According to ML-r2SCAN, the (100) facet of orthorhombic CaLu₂SiPb₆O₁₂ [Ima2, #46] has a position of filled surface states above the valence band edge of 0.229 eV.
According to ML-r2SCAN, the (21-34) surface of BaSr2TeO6 [R-3] has a position of filled surface states above the valence band edge of 0.511 eV.
At the ML-r2SCAN level, the (10-1) surface of Ba2LaSbO6 [P21/c] shows a position of filled surface states above the valence band edge of 0.304 eV.
According to ML-r²SCAN+rVV10, the (001) surface of KBa7YIn6Se18 [Cmcm] has a position of filled surface states above the valence band edge of 0.365 eV.
At the ML-r²SCAN+rVV10 level, the (100) facet of tetragonal Y₂OS₂ [I4₁md, #109] shows a position of filled surface states above the valence band edge of 0.295 eV.
According to ML-r2SCAN, the (20-1) facet of monoclinic Nd₂CrO₆ [C2/c, #15] has a position of filled surface states above the valence band edge of 0.300 eV.
At the ML-r2SCAN level, the (101) facet of orthorhombic NaReO₄ [Pnma, #62] shows a position of filled surface states above the valence band edge of 0.243 eV.
According to ML-r2SCAN, the (010) facet of monoclinic Ca₂AlNbO₆ [P2₁/c, #14] has a position of filled surface states above the valence band edge of 0.86 eV.
According to ML-r2SCAN, the (10-17) facet of rhombohedral BaCaO₂ [R-3m, #166] has a position of filled surface states above the valence band edge of 0.152 eV.
According to ML-r2SCAN, the (10-1) facet of monoclinic MgAlO(AsO₄) [P2₁/c, #14] has a position of filled surface states above the valence band edge of 1.12 eV.
At the ML-r2SCAN level, the (102) facet of tetragonal SrAgTeF [P4/nmm, #129] shows a position of filled surface states above the valence band edge of 0.59 eV.
According to ML-r2SCAN, the (100) facet of orthorhombic Y₂Zr₂O₇ [Cmc2₁, #36] has a position of filled surface states above the valence band edge of 0.348 eV.
At the ML-r2SCAN level, the (01-11) surface of Ba3Sc2MoO9 [P-3m1] shows a position of filled surface states above the valence band edge of 0.294 eV.
At the ML-r2SCAN level, the (010) facet of monoclinic CS₂O₇ [P2₁/c, #14] shows a position of filled surface states above the valence band edge of 0.360 eV.
According to ML-r²SCAN+rVV10, the (021) facet of orthorhombic Ba₂MgP₂ [Cmc2₁, #36] has a position of filled surface states above the valence band edge of 0.164 eV.
At the ML-r2SCAN level, the (100) facet of cubic Mg₄Ta₆N₁₂Se [I-43m, #217] shows a position of filled surface states above the valence band edge of 0.422 eV.
According to ML-r2SCAN, the (0001) facet of rhombohedral SrZr(BO₃)₂ [R-3, #148] has a position of filled surface states above the valence band edge of 0.280 eV.
At the ML-r2SCAN level, the (110) facet of orthorhombic Zn₂InPN₄ [Pmn2₁, #31] shows a position of filled surface states above the valence band edge of 0.174 eV.
At the ML-r²SCAN+U level, the (10-11) facet of trigonal Ca₃NiTa₂O₉ [P-3m1, #164] shows a position of filled surface states above the valence band edge of 0.230 eV.
According to ML-r2SCAN, the (101) surface of Ba2CoN2 [I4/mmm] has a position of filled surface states above the valence band edge of 0.153 eV.
At the ML-r2SCAN level, the (010) facet of orthorhombic La₉Hf₄Ge₂N₉O₁₂ [Imm2, #44] shows a position of filled surface states above the valence band edge of 0.297 eV.
At the ML-r²SCAN+U level, the (001) facet of triclinic CaMgP₂O₇ [P-1, #2] shows a position of filled surface states above the valence band edge of 0.493 eV.
At the ML-r2SCAN level, the (011) surface of Ca2LaNbO6 [Cmm2] shows a position of filled surface states above the valence band edge of 0.397 eV.
At the ML-r2SCAN level, the (010) facet of orthorhombic SrCN₂ [Pnma, #62] shows a position of filled surface states above the valence band edge of 0.284 eV.